Learned estimates of DFT results for known or invented materials.

ML-r2SCAN+rVV10 predicts that the (20-1) surface of K3Zr2S11 (C2/c) has a predicted gap at face of 1.8 eV.